At the ML-r2SCAN+U level, Y2Ni2O5 in C2/m (remark: without LO-TO splitting) shows a maximum zone-center phonon frequency (no LO-TO splitting) of 634 cm⁻¹. At the ML-HSE06 hybrid DFT level, BiGa3O6 in P-1 (remark: without LO-TO splitting) shows a maximum zone-center phonon frequency (no LO-TO splitting) of 782 cm⁻¹. According to ML-r2SCAN+U, InTc$_2$Mo$_4$O$_{15}$ in Im-3m (remark: without LO-TO splitting) has a maximum zone-center phonon frequency (no LO-TO splitting) of 789 cm⁻¹. At the ML-r2SCAN meta-GGA level, Sb$_9$PdW$_{18}$S$_{43}$ in P-1 (remark: without LO-TO splitting) shows a maximum zone-center phonon frequency (no LO-TO splitting) of 427 cm⁻¹. According to ML-HSEsol, CsYZnTe$_2$Se in P2$_1$ (remark: without LO-TO splitting) has a maximum zone-center phonon frequency (no LO-TO splitting) of 224 cm⁻¹. According to ML-r2SCAN meta-GGA, K$_4$SnB$_2$F$_{14}$ in P1 (remark: without LO-TO splitting) has a maximum zone-center phonon frequency (no LO-TO splitting) of 1147 cm⁻¹. At the ML-r2SCAN+U level, RbCrO$_2$ in R-3m (remark: without LO-TO splitting) shows a maximum zone-center phonon frequency (no LO-TO splitting) of 554 cm⁻¹. At the ML-r2SCAN meta-GGA level, Sn3SiO4(PO4)2 in P1 (remark: without LO-TO splitting) shows a maximum zone-center phonon frequency (no LO-TO splitting) of 1187 cm⁻¹.